Task: estimate the ML-r2SCAN+rVV10 result for double-layer TaMn2Te2 (remark: this method failed a lab check).
Answer: ideal work of separation 0.354 J m-2

Q: What does ML-r2SCAN+rVV10 give for double-layer VOF3 (remark: this method failed a lab check)?
A: The ideal work of separation is 0.230 J m-2.

Q: What does ML-r2SCAN+rVV10 give for double-layer BiHBr2 (remark: this method failed a lab check)?
A: The ideal work of separation is 0.210 J m-2.

Task: estimate the ML-r2SCAN+rVV10 result for bilayer CrCl2O8 (remark: this method failed a lab check).
Answer: ideal work of separation 0.228 J m-2

Task: estimate the ML-r2SCAN+rVV10 result for bilayer Mg2In2S5 (remark: this method failed a lab check).
Answer: ideal work of separation 0.325 J m-2

Q: What does ML-r2SCAN+rVV10 give for double-layer CrSbS4 (remark: this method failed a lab check)?
A: The ideal work of separation is 0.272 J m-2.

Q: What does ML-r2SCAN+rVV10 give for bilayer InSb2S4Cl (remark: this method failed a lab check)?
A: The ideal work of separation is 0.412 J m-2.

Task: estimate the ML-r2SCAN+rVV10 result for double-layer K3TeO3(OH) (remark: this method failed a lab check).
Answer: ideal work of separation 0.305 J m-2

Q: What does ML-r2SCAN+rVV10 give for bilayer ScAgP2Se6 (remark: this method failed a lab check)?
A: The ideal work of separation is 0.253 J m-2.

Q: What does ML-r2SCAN+rVV10 give for bilayer Ta2HgS6 (remark: this method failed a lab check)?
A: The ideal work of separation is 0.315 J m-2.

Q: What does ML-r2SCAN+rVV10 give for double-layer Mn(OH)2 (remark: this method failed a lab check)?
A: The ideal work of separation is 0.568 J m-2.

Q: What does ML-r2SCAN+rVV10 give for double-layer Ni2PTe2 (remark: this method failed a lab check)?
A: The ideal work of separation is 0.361 J m-2.

Q: What does ML-r2SCAN+rVV10 give for double-layer LiSbO2 (remark: this method failed a lab check)?
A: The ideal work of separation is 0.275 J m-2.

Q: What does ML-r2SCAN+rVV10 give for double-layer TiTeS (remark: this method failed a lab check)?
A: The ideal work of separation is 0.319 J m-2.

Task: estimate the ML-r2SCAN+rVV10 result for double-layer TiTeGe4 (remark: this method failed a lab check).
Answer: ideal work of separation 0.397 J m-2

Q: What does ML-r2SCAN+rVV10 give for bilayer ZrTeS (remark: this method failed a lab check)?
A: The ideal work of separation is 0.283 J m-2.

Q: What does ML-r2SCAN+rVV10 give for bilayer Zr2CuS4 (remark: this method failed a lab check)?
A: The ideal work of separation is 0.355 J m-2.

Q: What does ML-r2SCAN+rVV10 give for double-layer CuGe2S4 (remark: this method failed a lab check)?
A: The ideal work of separation is 0.322 J m-2.

Q: What does ML-r2SCAN+rVV10 give for double-layer MnI2 (remark: this method failed a lab check)?
A: The ideal work of separation is 0.198 J m-2.

Q: What does ML-r2SCAN+rVV10 give for double-layer ReAg2Br6 (remark: this method failed a lab check)?
A: The ideal work of separation is 0.241 J m-2.

Q: What does ML-r2SCAN+rVV10 give for bilayer AuOCl (remark: this method failed a lab check)?
A: The ideal work of separation is 0.257 J m-2.

Task: estimate the ML-r2SCAN+rVV10 result for bilayer LuAgP2Se6 (remark: this method failed a lab check).
Answer: ideal work of separation 0.256 J m-2

Task: estimate the ML-r2SCAN+rVV10 result for double-layer MnBi2Te4 (remark: this method failed a lab check).
Answer: ideal work of separation 0.301 J m-2

Q: What does ML-r2SCAN+rVV10 give for double-layer TaRhTe4 (remark: this method failed a lab check)?
A: The ideal work of separation is 0.356 J m-2.

Q: What does ML-r2SCAN+rVV10 give for double-layer NbOsTe4 (remark: this method failed a lab check)?
A: The ideal work of separation is 0.374 J m-2.

Q: What does ML-r2SCAN+rVV10 give for double-layer W2AgS4 (remark: this method failed a lab check)?
A: The ideal work of separation is 0.387 J m-2.

Q: What does ML-r2SCAN+rVV10 give for double-layer ZrOCl (remark: this method failed a lab check)?
A: The ideal work of separation is 0.230 J m-2.

Q: What does ML-r2SCAN+rVV10 give for double-layer NaW2O2Br6 (remark: this method failed a lab check)?
A: The ideal work of separation is 0.242 J m-2.

Task: estimate the ML-r2SCAN+rVV10 result for double-layer Hf5As2S4 (remark: this method failed a lab check).
Answer: ideal work of separation 0.393 J m-2

Task: estimate the ML-r2SCAN+rVV10 result for double-layer Ta2O5 (remark: this method failed a lab check).
Answer: ideal work of separation 0.434 J m-2

Task: estimate the ML-r2SCAN+rVV10 result for double-layer TaCoSe3 (remark: this method failed a lab check).
Answer: ideal work of separation 0.323 J m-2

Q: What does ML-r2SCAN+rVV10 give for bilayer Ta2PtSe6 (remark: this method failed a lab check)?
A: The ideal work of separation is 0.343 J m-2.